Estimates, from a fitted model

Columns: ML-estimated relative permittivity; ML-estimated Debye temperature θ_D [K]; ML-estimated bulk modulus K [gigapascals]; ML-estimated total thermal conductivity [W m⁻¹ K⁻¹]; ML-estimated volume per atom V₀ [Å³/atom]
Sc0.3Ga0.7N | 13, 567, 170, 12.8, 12.1
Gd1.8Pr0.2CuO4 | 18, 394, 140, 5.3, 12.8
Sr3MgSb2O9 | 16, 466, 135, 2.72, 12.8
LuCsAs4O12 | 7.7, 321, 48.1, 2.76, 15.6
Ho0.92Sm0.08FeO3 | 27, 485, 186, 4.06, 11.4
MnNa2Se3 | 11, 205, 28.8, 1.05, 24
Ta5Ag3O14 | 49, 308, 173, 2.38, 12.3
Er2Te4WO14 | 20, 290, 64, 1.13, 14.1
NaSi2CoO6 [C2/c] | 7.4, 649, 122, 5.3, 10.4
Nb2MnP6O21 | 9, 453, 47.0, 3.01, 13.5
Mg2IrO4 | 10, 477, 161, 6.7, 10.6
WYb2O6 | 19, 404, 159, 3.59, 12.1
Ta2SnMgO8 | 19, 490, 190, 4.48, 11.4
AlLaBaO4 | 19, 408, 111, 2.10, 15.0
NbPrO4 | 19, 391, 132, 2.75, 13.6
Ca2Al3NdO8 | 12, 562, 121, 2.60, 12.8